Estimates, from a fitted model

# ML-estimated formation enthalpy [eV atom⁻¹]; ML-estimated Young modulus [GPa]; ML-estimated volume per atom [Å³]; ML-estimated Debye temperature [K]; ML-estimated bulk modulus [GPa]
GdSeCl -2.32, 58, 26.2, 210, 52
CaH4SeO6 -1.48, 44, 10.94, 360, 40.0
AgSnCl<sub>3</sub> -0.91, 17, 26.2, 140, 19.4
HoAs<sub>5</sub>O<sub>14</sub> -1.79, 90, 13.32, 380, 66
Y0.4Al1.6N2.946 -1.26, 240, 11.05, 710, 161
Cu<sub>3</sub>As<sub>2</sub> -0.06, 80, 15.27, 270, 95
Sn<sub>0.98</sub>Pb<sub>0.02</sub>I<sub>2</sub> -0.48, 20, 38.6, 110, 18.3
SrGd2H8 -0.62, 100, 11.41, 390, 61
orthorhombic BaNi (Cmcm, no. 63) -0.05, 30, 28.6, 150, 28.7
Ge0.6TePb0.4 -0.27, 39, 30.0, 170, 33.5
BaB2Cl2O7 -1.45, 46, 14.06, 310, 38.2
Rb2Na3Y3I14 -1.59, 15, 42.2, 120, 11.4
BF<sub>4</sub> -2.62, 15, 12.88, 220, 7.6
CsGa0.1Al0.9Cl4 (Pnma) -2.10, 12, 32.5, 150, 10.0
copper(II) iodide -0.23, 23, 32.1, 130, 17.6
H<sub>2</sub>SeO<sub>3</sub> -0.89, 31, 11.10, 280, 20.9
TaAg<sub>3</sub>Te<sub>4</sub> -0.24, 26, 30.9, 130, 20.1
MnO<sub>7</sub>Br<sub>2</sub> -0.33, 44, 14.49, 270, 25.7
NaF<sub>2</sub> -1.92, 36, 12.47, 330, 31.0
FeH<sub>4</sub>ClO<sub>4</sub> -1.04, 42, 10.71, 340, 30.0
YNiMo<sub>3</sub> -0.08, 160, 16.85, 310, 173
VCr<sub>2</sub> -0.01, 230, 12.64, 530, 222
Na<sub>7</sub>SbSe<sub>6</sub> -1.03, 29, 25.9, 210, 22.3
P<sub>5</sub>Pb<sub>4</sub> -0.06, 49, 24.8, 180, 39.7
Mo<sub>3</sub>Pb 0.20, 250, 16.77, 350, 208
potassium tetrafluoroiodate -2.00, 22, 18.49, 180, 18.3
AgIO<sub>2</sub>H<sub>2</sub> -0.61, 21, 15.35, 160, 24.5
V2Lu2Ag6S8Se3 -0.85, 46, 21.6, 190, 51
Ba<sub>8</sub>NiO<sub>23</sub>Se<sub>6</sub>Sr<sub>2</sub> -2.30, 73, 17.08, 300, 59
Mg<sub>0.04</sub>Mn<sub>0.96</sub>Fe<sub>2</sub>O<sub>4</sub> -1.84, 150, 10.92, 510, 160
RbYF<sub>4</sub> -3.99, 58, 16.74, 310, 48.5
Li<sub>6</sub>CdCl<sub>8</sub> -1.95, 38, 19.04, 300, 28.2